VSn2/GaSb(110) interface by ML-DFT-r2SCAN → interface energy 0.76 J/m²
ScIr2/Ga2AsSb(001) interface by ML-DFT-r2SCAN → interface energy 0.42 J/m²
WIr/ZnO(000-1) interface by ML-DFT-r2SCAN → interface energy 1.88 J/m²
W2B/AlSb(110) interface by ML-DFT-r2SCAN → interface energy 1.83 J/m²
TiCu/GaP(110) interface by ML-DFT-r2SCAN → interface energy -0.46 J/m²
ZrMo2 on GaN(000-1) by ML-DFT-r2SCAN → interface energy -0.74 J/m²
ScRh on Si(001), with segregated Y by ML-DFT-r2SCAN → interface energy 0.16 J/m²
AuAl2/BP(001) interface by ML-DFT-r2SCAN → interface energy 1.28 J/m²
YAs/AlSb(001) interface by ML-DFT-r2SCAN → interface energy 0.70 J/m²
NbCo2Ga on GaN(0001) by ML-DFT-r2SCAN → interface energy 2.31 J/m²
GdSi/BeTe(110) interface by ML-DFT-r2SCAN → interface energy -0.45 J/m²
Zr2Si/BeTe(110) interface by ML-DFT-r2SCAN → interface energy 0.67 J/m²
Ti3Ga/InGaP2(110) interface by ML-DFT-r2SCAN → interface energy -0.31 J/m²
V5Si3/GaN(0001) interface by ML-DFT-r2SCAN → interface energy 2.19 J/m²
CuAl2/O-terminated diamond(111) interface by ML-DFT-r2SCAN → interface energy -6.30 J/m²
PdGa/GaSb(110) interface by ML-DFT-r2SCAN → interface energy 0.76 J/m²
Ti3Rh5/Ge(100) interface by ML-DFT-r2SCAN → interface energy 0.69 J/m²
LaTe/Si(100) interface, with segregated O by ML-DFT-r2SCAN → interface energy -0.39 J/m²
LaSi/GaP(100) interface by ML-DFT-r2SCAN → interface energy -0.54 J/m²
FeGe/4H-SiC(0001) interface by ML-DFT-r2SCAN → interface energy 2.21 J/m²
FeGe on O-terminated diamond(110) by ML-DFT-r2SCAN → interface energy 0.20 J/m²
Ir2Si/AlSb(001) interface by ML-DFT-r2SCAN → interface energy 0.35 J/m²
TiPt8/Si(111) interface by ML-DFT-r2SCAN → interface energy -1.77 J/m²
Cd/In2AsP(110) interface by ML-DFT-r2SCAN → interface energy 0.49 J/m²
CuAl/3C-SiC(100) interface by ML-DFT-r2SCAN → interface energy 2.10 J/m²
FePt on AlN(000-1) by ML-DFT-r2SCAN → interface energy 2.41 J/m²
HfPd3 on Si(111), with segregated Ti by ML-DFT-r2SCAN → interface energy 0.51 J/m²
Ti5Si3/ZnO(000-1) interface by ML-DFT-r2SCAN → interface energy -2.13 J/m²
Hf3Rh5 on CdZnTe2(110) by ML-DFT-r2SCAN → interface energy 0.90 J/m²
HfRu/Cd2SeTe(001) interface by ML-DFT-r2SCAN → interface energy 0.68 J/m²
LaRh2 on 4H-SiC(000-1) by ML-DFT-r2SCAN → interface energy 0.83 J/m²
Nb2AlC on InGaAs2(001) by ML-DFT-r2SCAN → interface energy 0.36 J/m²